At the ML-DFT-r2SCAN level, a-SrSbSeS (atomic ratio Sr:Sb:Se:S = 33:19:18:30) (remark: a learned potential made the glass) shows a total dielectric constant (electronic + ionic) of 18.
At the ML-DFT-r2SCAN level, amorphous Ni52Zr48 oxide (remark: a learned potential made the glass) shows a total dielectric constant (electronic + ionic) of 19.